compound; symmetry; system; theory; remark; result
NaBa3GaSb2Te2; #14; -; ML-r2SCAN; -; enthalpy of formation -1.37 eV atom⁻¹
KMgCrBr6; P-31c; -; ML-r2SCAN+U+rVV10 and HSE06; -; static dielectric constant 5.40
Mg4NiGe4Pd; #146; -; ML-r2SCAN; -; bulk elastic modulus 80 GPa
TiWCr4; #216; -; ML-r2SCAN; -; plasma energy 4.10 eV
Tl impurity in Rh at T = 700 K; -; -; ML-r2SCAN; -; intergranular segregation free energy -0.80 eV
GaAs0.8125P0.1875/Hg0.25Mg0.75S on GaP(001); -; -; ML-HSE06 with spin–orbit coupling; this method failed a lab check; ΔEv (GaAs0.8125P0.1875 relative to Hg0.25Mg0.75S) 1.73 eV
amorphous Hf-La-Al-Sc-O (cation ratio Hf:La:Al:Sc = 40:38:15:7); -; -; ML-r2SCAN+rVV10; a learned potential made the glass; energy of formation -3.70 eV atom⁻¹
Fe4Ni2Pt; P2/m; -; ML-r2SCAN; -; plasma energy 5.70 eV
MgTiO3; #161; single Ti ↔ Mg site swap, charge: 0; ML-r2SCAN; -; formation energy of a pair of neighbouring anti-site defects 0.99 eV
Cu(NH3)2(Zr2N3)2; #14; -; ML-rev-vdW-DF2; -; estimated band gap 0.64 eV
In0.5625Ga0.4375As0.25P0.75–GaSb heterointerface (substrate: GaSb(001)); -; -; ML-HSE06 with spin–orbit coupling; this method failed a lab check; ΔEv (In0.5625Ga0.4375As0.25P0.75 relative to GaSb) -0.56 eV
Pd impurity in Mo at T = 450 K; -; -; ML-r2SCAN; -; intergranular segregation free energy -1.20 eV
Ag2Hg3O20F10; #29; -; ML-r2SCAN+rVV10 and HSE06; -; static dielectric constant 5.96
C9H11AlO2Se; P-1; -; ML-r2SCAN+rVV10; -; hole eff. mass 6.6 m_0
Ba2PbZrO6; #225; lead vacancy migration, ion charge: 1, path: the easiest; ML-HSE06 on a learned potential's paths; -; migration energy barrier 3.03 eV
Li8Ti3PtO12; #160; -; ML-HSE06; -; estimated band gap 3.71 eV